Machine-learning estimates, not calculations

[surrogate HSE06] α-Al2O3 (R-3c), substitutional Mg on the Al site and Sr occupying one Al site side by side (remark: shallow levels aren't counted): ε(+2/+1) measured down from the conduction band edge = 7.95 eV